Estimates from a network trained on simulations for known or invented materials

When the interface of Ga0.875In0.125As with Al0.9375In0.0625As grown on GaAs0.6875P0.3125(110) is calculated with ML-HSE06 with spin–orbit coupling (remark: this method failed a lab check), the ΔE_c (In0.0625Al0.9375As relative to In0.125Ga0.875As) is -0.02 eV. When the interface of InP with ZnTe0.3125Se0.6875 grown on InP(001) is calculated with ML-HSE06 with spin–orbit coupling (remark: this method failed a lab check), the ΔE_c (ZnSe0.6875Te0.3125 relative to InP) is 0.43 eV. We ran ML-HSE06 with spin–orbit coupling on the interface of Al0.875Ga0.125As0.0625P0.9375 with GaP grown on Al0.1875Ga0.8125P(001) (remark: this method failed a lab check) and found that its ΔE_c (GaP relative to Al0.875Ga0.125As0.0625P0.9375) is 0.52 eV. We ran ML-HSE06 with spin–orbit coupling on the interface of Al0.625In0.375As with In0.5625Al0.4375As0.5P0.5 grown on InP(110) (remark: this method failed a lab check) and found that its ΔE_c (In0.5625Al0.4375As0.5P0.5 relative to In0.375Al0.625As) is -0.08 eV. When Cd0.875Mg0.125Te/CdTe on CdTe(001) is calculated with ML-HSE06 with spin–orbit coupling (remark: this method failed a lab check), the ΔE_c (CdTe relative to Cd0.875Mg0.125Te) is -0.11 eV. We ran ML-HSE06 with spin–orbit coupling on Zn0.5Cd0.5Se/In0.125Al0.625Ga0.25As0.3125Sb0.6875 on InP(001) (remark: this method failed a lab check) and found that its ΔE_c (In0.125Al0.625Ga0.25As0.3125Sb0.6875 relative to Zn0.5Cd0.5Se) is 0.86 eV. When the interface of Mg0.5Hg0.5Se with Cd0.6875Hg0.3125Se grown on GaSb(110) is calculated with ML-HSE06 with spin–orbit coupling (remark: this method failed a lab check), the ΔE_c (Hg0.3125Cd0.6875Se relative to Hg0.5Mg0.5Se) is -0.28 eV. When InSb/Al0.8125Ga0.1875As0.5Sb0.5 on InAs0.8Sb0.2(001) is calculated with ML-HSE06 with spin–orbit coupling (remark: this method failed a lab check), the ΔE_c (Al0.8125Ga0.1875As0.5Sb0.5 relative to InSb) is 0.31 eV. When GaP0.625Sb0.375/Zn0.8125Cd0.1875Se on Zn0.0625Cd0.9375S(001) is calculated with ML-HSE06 with spin–orbit coupling (remark: this method failed a lab check), the ΔE_c (Zn0.8125Cd0.1875Se relative to GaP0.625Sb0.375) is -0.27 eV. We ran ML-HSE06 with spin–orbit coupling on Al0.3125Ga0.6875As/ZnTe on Hg0.6875Zn0.3125Se(001) (remark: this method failed a lab check) and found that its ΔE_c (ZnTe relative to Al0.3125Ga0.6875As) is 0.96 eV. When the interface of Ga0.1875Al0.8125Sb with In0.75Al0.0625Ga0.1875As grown on GaSb(001) is calculated with ML-HSE06 with spin–orbit coupling (remark: this method failed a lab check), the ΔE_c (In0.75Al0.0625Ga0.1875As relative to Al0.8125Ga0.1875Sb) is -1.30 eV. When the interface of In0.25Al0.5Ga0.25N with In0.3125Al0.4375Ga0.25N grown on Al0.625Ga0.375N(0001) is calculated with ML-HSE06 with spin–orbit coupling (remark: this method failed a lab check), the ΔE_c (In0.3125Al0.4375Ga0.25N relative to In0.25Al0.5Ga0.25N) is -0.25 eV.